Estimates, from a fitted model

For each compound: ML-estimated bandgap [eV]; ML-estimated bulk modulus [GPa]; ML-estimated coefficient of thermal expansion [10⁻⁶/K]
Fe0.8Pb0.2Br2 = 3.43 19.2 23
GeS0.55Se0.45 = 1.37 38.9 14
Cs2AgBi0.07Sb0.93Br6 (Fm-3m) = 2.13 23.2 26
Cu5B3O9F = 2.41 99 9
Te0.32S0.68 = 1.84 16.0 27
Na2AgSnSe4 = 1.68 25.6 21
KTb(SbSe3)2 = 1.19 26.6 19
BiCr3(YO3)4 = 2.44 181 9
Nb0.15Ti0.85S2 = 0.51 49.4 16
Te0.9S0.1O2 = 3.62 49.1 17
Na2.88H0.12ErCl6 = 6.40 20.2 32
CaO6OsSr2 = 0.75 138 10
Tb4GaSb0.7Y0.3S9 = 2.29 70 12
VAg(BS3)2 = 1.16 32.2 15
Li3N0.5As0.5 (P63/mmc) = 1.80 37.1 22
Ca2CdTe0.97W0.03O6 = 3.86 135 11